Output of a DFT surrogate for known or invented materials.

Calculations on InSm3C in #221 with ML-DFT (r2SCAN) (remark: 4f levels left out) yield an estimated electronic band gap of 0.00 eV. Calculations on the junction between β-Al0.75In0.25GaO3 and β-(Al0.25Ga0.75)2O3, pseudomorphic on β-Al1.25In0.5Ga0.25O3(−201) with an ML model of a dielectric-dependent hybrid + SOC (remark: this method failed a lab check) yield a valence band offset ΔEv (positive if lower in β-Al0.5Ga1.5O3) of 0.04 eV. With ML-DFT (r2SCAN), we obtain for an InRhBa(10-10) slab in #189 a workfunction of 2.15 eV. With ML-r2SCAN+rVV10, we obtain for the (100) surface of Na(AsF6)2 in P-1 (from the bulk band edges) an ionization potential of 10.74 eV. Calculations on a cadmium interstitial defect (Cd_i) in GaIn3P4 in #215 with an ML model of the study of a defect (r2SCAN+rVV10, against HSE06's band edges) (remark: further charges may be stable) yield a defect formation energy E_f (EF at midgap, most favorable chemical potentials) of 2.29 eV. Calculations on U3F12·H2O in Cm with ML-r2SCAN+U+rVV10 yield a formation energy from the elements of -3.49 eV/atom. Calculations on amorphous Sb70Y30 oxynitride with 14% N with an ML model of a learned potential yield a density ρ of 5.09 g/cm3. With an ML model of a dielectric-dependent hybrid + SOC, we obtain for β-Ga2O3/β-In0.5Ga1.5O3 on β-Ga2O3(010) (remark: this method failed a lab check) a conduction band offset ΔEc (positive if lower in β-Ga2O3) of -0.51 eV. With ML-r2SCAN+rVV10, we obtain for Hg3CdRb18Cs6O8 in #162 an estimated electronic band gap of 0.00 eV. With ML-r2SCAN with hybrid band edges, we obtain for a film of amorphous Y0.9Al0.1Te1.5 on 4H-SiC (remark: a learned potential made the glass; this method failed a lab check) a conduction band offset (barrier for electrons) of 0.21 eV. With ML-DFT (r2SCAN), we obtain for the (0001) surface of Rh3C in P6322 a workfunction of 5.24 eV. Calculations on CaB2C in #135 with ML-DFT-PBEsol yield an intrinsic resistivity at 300 K of 29.2 μΩ·cm. With ML-r2SCAN with hybrid band edges, we obtain for a film of amorphous Al0.7Ga0.3O1.5 on Ge (remark: a learned potential made the glass; this method failed a lab check) a conduction band offset (barrier for electrons) of 1.76 eV. Calculations on amorphous SiO2/HfO2 with an oxide layer of 50% Li and 50% Ge with ML-DFT (r2SCAN) (remark: a learned potential made the glass; this method failed a lab check; the HfO2 is largely crystalline) yield a threshold voltage shift of -0.537 V. Calculations on a-Ti0.63W0.23La0.14O2.16 with ML-DFT (r2SCAN) (remark: a learned potential made the glass) yield a static dielectric constant of 23.8. Calculations on a neutral vacancy on the zinc sublattice (V_Zn) in NbAlZn2O6 in #225 (Zn-rich growth conditions) with ML-DFT (r2SCAN) yield a formation enthalpy of 5.53 eV. With ML-r2SCAN+rVV10, we obtain for Na2Sr8O10 in #1 a modulus of rigidity (G) of 43.6 GPa. Calculations on Y2HfSb2Pd2O14 in #12 with ML-DFT (r2SCAN) yield an electronic part of the relative permittivity (εel) of 5.18. With ML-hybrid DFT (HSE06), we obtain for InGa7Nb8O32 in Cm an ε(0) of 16.6. Calculations on LiGaO2 (lithium metagallate) in #141 with ML-DFT (r2SCAN) (remark: without LO-TO splitting) yield a top zone-centre optical mode of 590 cm^-1. With ML-hybrid DFT (HSE06), we obtain for NbPAu6S4O4 in #6 an estimated electronic band gap of 1.10 eV. With ML-DFT (r2SCAN), we obtain for an In3Ta4Nb(110) slab in #139 a surface energy of 1.75 J m-2. With ML-DFT (r2SCAN), we obtain for ZrB2 in contact with InAs(100) a specific interfacial energy of 1.55 J m-2. With ML-DFT (r2SCAN), we obtain for Mg2Zr5Al2Zn2Pd5 in P-1 a modulus of rigidity (G) of 44.8 GPa.